Predictions of a model fitted to DFT (not simulated directly):

When monoclinic Ta3Ni5Sb5 (C2, No. 5) is calculated with ML-DFT (r2SCAN), the ε_∞ (r2SCAN) is 20. We ran ML-DFT (r2SCAN) on rhombohedral Ac3ScGa4O12 (R3c, No. 161) and found that its high-frequency dielectric constant is 4.4. We ran ML-hybrid DFT (HSE06) on monoclinic CaAl4Se7 (Pc, No. 7) and found that its high-frequency dielectric constant is 4.8. We ran ML-DFT (r2SCAN) on triclinic ordered CeScIn0.5Ga0.5BiO6 (P-1, No. 2) and found that its high-frequency dielectric constant is 5.3. We ran ML-DFT (r2SCAN) on orthorhombic Nd3AlO6 (Cmc21, No. 36) and found that its ε_∞ (r2SCAN) is 3.8. We ran ML-hybrid DFT (HSE06) on monoclinic CuSn2H4BrClO4 (C2/c, No. 15) and found that its high-frequency dielectric constant is 3.9. We ran ML-DFT (r2SCAN) on rhombohedral BaZr(BO3)2 (R-3c, No. 167) and found that its ε_∞ (r2SCAN) is 3.3. When chlorapatite (Ca5(PO4)3Cl) (P63/m, No. 176) is calculated with ML-DFT (r2SCAN), the high-frequency dielectric constant is 2.9. We ran ML-DFT (r2SCAN) on monoclinic Ca5Si2N6 (Cm, No. 8) and found that its high-frequency dielectric constant is 4.8. When triclinic N10H17 (P-1, No. 2) is calculated with ML-DFT (r2SCAN), the ε_∞ (r2SCAN) is 2.7. We ran ML-DFT (r2SCAN) on hexagonal CaSc4Ge3O13 (P63, No. 173) and found that its ε_∞ (r2SCAN) is 3.7. When rhombohedral Y6RhO12 (R-3, No. 148) is calculated with ML-r2SCANh, the high-frequency dielectric constant is 5.6. When cubic Zn3TeO6 (Ia-3, No. 206) is calculated with ML-DFT (r2SCAN), the high-frequency dielectric constant is 4.2. We ran ML-r2SCAN+U on Te2O4(P2O7) (Pnma) and found that its high-frequency dielectric constant is 3.2. We ran ML-DFT (r2SCAN) on rhombohedral Ba2Ti7O16 (R-3, No. 148) and found that its high-frequency dielectric constant is 6.2. When tetragonal LiAlS2 (I4/mcm, No. 140) is calculated with ML-DFT (r2SCAN), the ε_∞ (r2SCAN) is 4.3.